Machine-learning estimates, not calculations

Q: What does ML-estimated HSE06 give for a Se_O substitution next to interstitial Cr in baddeleyite-type HfO2 (remark: shallow levels aren't counted)?
A: The ε(+3/+2) − E_V is 2.05 eV.